# A fitted model's guesses for real and hypothetical materials

Calculations on Mg incorporated on the B sublattice (Mg$_\text{B}$) in rhombohedral Sr$_{6}$ScAl(BO$_{3}$)$_{6}$ (R$\bar{3}$, rhombohedral) with ML-r2SCAN with HSE06 band edges (remark: further charges may be stable) yield a (1-/0) level's depth below the conduction band minimum of 5.41 eV.